Machine-learning estimates, not calculations

{"formula": "aluminum oxide (Al2O3)", "sg": "R-3c", "case": "interstitial Si (Si_i) diffusion, corundum, charge state +2", "xc": "ML-DFT-r2SCAN", "migration barrier [eV]": 2.7}
{"formula": "m-zirconium dioxide", "case": "Hf–Te complex (Hf_Zr–Te_O)", "xc": "ML-DFT-HSE06", "binding energy (positive if they attract) (Hf_Zr(0) + Te_O(+4) → Hf_Zr–Te_O(+4)) [eV]": 0.16}
{"formula": "ferroelectric orthorhombic hafnia", "case": "Br–Fe complex (Br_O–Fe_i)", "xc": "ML-predicted DFT-HSE06", "binding energy (positive if they attract) (Br_O(+1) + Fe_i(+2) → Br_O–Fe_i(+3)) [eV]": -0.11}
{"formula": "zinc-blende silicon carbide", "case": "N–S complex (N_C–S_C)", "xc": "ML-estimated DFT-HSE06", "remark": "shallow levels aren't counted", "transition level above valence band (+3/+2) [eV]": 1.77}